interface of InP with In$_{0.25}$Al$_{0.75}$As$_{0.9375}$P$_{0.0625}$ on GaAs$_{0.1875}$P$_{0.8125}$(001)
functional: ML-HSE06 + SOC
remark: this method failed a lab check
CBO (In$_{0.25}$Al$_{0.75}$As$_{0.9375}$P$_{0.0625}$ − InP): 0.1 eV

interface of KNbO$_3$ with SrHf$_{0.25}$Sn$_{0.75}$O$_3$ on SrTiO$_3$(001)
functional: an ML model of a dielectric-dependent hybrid + SOC
remark: this method failed a lab check
VBO (KNbO$_3$ − SrHf$_{0.25}$Sn$_{0.75}$O$_3$): 0.6 eV

Sr$_5$Al$_2$Sb$_6$ [Pbam]
functional: ML-HSE06
predicted band gap: 0.6 eV

non-crystalline Si$_{0.48}$Bi$_{0.27}$La$_{0.17}$Zr$_{0.08}$O$_{1.78}$
functional: ML-r²SCAN+rVV10
remark: a learned potential made the glass
elastic modulus: 65 GPa